Estimated by a model fitted to DFT

Calculations on an aluminum(110)/gold(110) junction with estimated r2SCAN+rVV10 yield a work of separation W_sep of 3.2 J m-2. Calculations on an indium(001)/triclinic HZO(001) [baddeleyite (001)] junction with estimated r2SCAN+rVV10 (remark: this method failed a lab check: work of separation) yield a work of separation W_sep of 0.6 J m-2. With estimated r2SCAN+rVV10, we obtain for Fm-3m PtIn2(111) on P63/mmc Ti3SiC2(0001) a work of separation W_sep of 3 J m-2. Calculations on a ruthenium aluminide (110)/pentamolybdenum trisilicide (110) junction with estimated r2SCAN+rVV10 yield a work of separation W_sep of 4.5 J m-2. Calculations on an osmium(10-11)/zirconium nitride (100) junction with estimated r2SCAN+rVV10 yield a work of separation W_sep of 3.5 J m-2. Calculations on Pbca HfO2(010) on R-3 ZnPtF6(01-12) with estimated r2SCAN+rVV10 yield a work of separation W_sep of 1.6 J m-2. Calculations on a hafnium(0001)/indium phosphide (111)B junction with estimated r2SCAN+rVV10 (remark: this method failed a lab check: work of separation) yield a work of separation W_sep of 3.3 J m-2. With estimated r2SCAN+rVV10, we obtain for R-3c Zr3O(11-23) on Im-3m Fe(110) a work of separation W_sep of 4.1 J m-2.